Within ML-r2SCAN+rVV10, monolayer MoSe2 on Tl(10-10) is found to have an unrelaxed interfacial cleavage energy of 0.43 J/m^2.
the Fe(110)/single-layer Bi2Se3 contact was studied in ML-r2SCAN+rVV10, where its unrelaxed interfacial cleavage energy equals 3.61 J/m^2.
the Co(0001)/single-layer α-In2Se3 (tetrahedral In down) contact was studied in ML-r2SCAN+rVV10, where its unrelaxed interfacial cleavage energy equals 2.00 J/m^2.
Within ML-r2SCAN+rVV10, the Ta(111)/single-layer ZrSe2 contact is found to have an unrelaxed interfacial cleavage energy of 2.25 J/m^2.
Within ML-r2SCAN+rVV10, the NbN(100)/single-layer HfS2 contact is found to have an unrelaxed interfacial cleavage energy of 1.54 J/m^2.
Within ML-r2SCAN+rVV10, monolayer MoSi2N4 on HfN(100) is found to have an unrelaxed interfacial cleavage energy of 0.83 J/m^2.
Within ML-r2SCAN+rVV10, the Ti(10-11)/single-layer SnS2 contact is found to have an unrelaxed interfacial cleavage energy of 8.98 J/m^2.
Within ML-r2SCAN+rVV10, the Pt(100)/single-layer PbI2 contact is found to have an unrelaxed interfacial cleavage energy of 1.54 J/m^2.